La2Ni3 on GaSb(110) by ML-r2SCAN meta-GGA => interface energy -1.42 J/m²
film of Pt (001) on Sc2O3 (110) (bixbyite structure) by ML-r²SCAN+rVV10 with HSE06 band edges => electron barrier 3.01 eV
Rb2NaMnO4 (Fddd), (100) surface by ML-r²SCAN+U => surface energy 0.40 J/m²
In0.375Al0.625N/Al0.9375Ga0.0625N on GaN(0001) by ML-HSE06 + spin-orbit coupling (remark: this method failed a lab check) => hole barrier from the first layer into the second 0.58 eV
72Nb2O5-28P2O5 glass (mol%) by ML-r²SCAN+rVV10 (remark: a learned potential made the glass) => Young's modulus 59 GPa
high-temperature clinopyroxene LiCrSi2O6 by ML-r²SCAN+U and HSE06 => static dielectric constant 7.8
Ca3 O6 W1 (Ia-3, No. 206), (111) facet, from the bulk band edges by ML-r2SCAN meta-GGA => ionization energy 6.12 eV
Cmce P(010) on R-3m KTbS2(0001), fit 2 by ML-r²SCAN+rVV10 with HSE06 band edges (remark: 4f levels left out) => valence offset (film less substrate) 0.01 eV
F1 Na1 O4 S1 Sr1 (C2/c, No. 15) by ML-HSE06 hybrid DFT => electronic permittivity 2.30
Na3YO (110) (Pm-3m) covered by Pt (110) by ML-r²SCAN+rVV10 (remark: this method failed a lab check) => work of separation 2.91 J/m²
Al4 As5 In1 Te1 Zn1 (Pmc2_1, No. 26), aluminum interstitial by ML-HSE06 hybrid DFT (remark: further charges may be stable) => transition level above valence band (0/-1) 1.94 eV
As3 Na4 Se8 Y1 (R-3m, No. 166) by ML-r2SCAN meta-GGA => static dielectric constant 78
W (Pm-3n, No. 223), La as a dilute alloying solute by ML-r2SCAN meta-GGA => heat of solution from its element 5.23 eV
MgAl4 (P-3), (0001) surface by ML-r2SCAN meta-GGA => work function 3.88 eV
Ta4SiS2N6 (P63/mmc) by ML-PBEsol, from the Fermi surface => mean plasma frequency 2.34 eV
C10 Hf4 Sc5 (C2/m, No. 12), (010) facet by an ML model of the study of adsorption in HSE06 (starting from r²SCAN's structures) => adsorption energy of CO by HSE06 -2.67 eV
Ba1 C5 Mg2 Mn2 N10 (P-1, No. 2) by ML-r²SCAN+rVV10, without spin-orbit coupling, averaged at 300 K, over all directions => mean hole mass 3.6 mₑ
Ba3 Mg1 O1 (Pm-3m, No. 221) by ML-r2SCAN meta-GGA => phonon-limited resistivity at 300 K 55 μΩ cm
monolayer PdS2 on Re(0001) by ML-r²SCAN+rVV10 with HSE06 band edges (remark: this method failed a lab check) => electron barrier 0.92 eV
Ba3 Rh1 Se5 (P2_1/c, No. 14) by ML-r2SCAN meta-GGA => shear modulus 17.8 GPa
Hf3Ru on amorphous HfO2 by ML-r2SCAN meta-GGA (remark: a learned potential made the glass) => unrelaxed work of separation 3.66 J/m²
pyrochlore Cd2Ta2O7, neutral oxygen-site vacancy, O-rich by ML-HSE06 hybrid DFT => formation energy 4.22 eV
Ca2 Hf2 K9 Mn3 O21 (P-1, No. 2), (001) facet by ML-r2SCAN meta-GGA => surface energy 0.42 J/m²
amorphous Bi70Nb12Ta9W9 oxide by ML-r²SCAN+rVV10 (remark: a learned potential made the glass) => Young's modulus 50.1 GPa